Neural-network predictions (not simulated directly).

HgMgTe (Hg fraction 0.5)–InSb heterointerface (substrate: CdTe(110)) by ML-HSE06 with spin–orbit coupling (remark: this method failed a lab check) → conduction band offset (InSb relative to Hg0.5Mg0.5Te) -0.33 eV
InAs–InAlP (In fraction 0.75) heterointerface (substrate: InP(110)) by ML-HSE06 with spin–orbit coupling (remark: this method failed a lab check) → conduction band offset (In0.75Al0.25P relative to InAs) 0.62 eV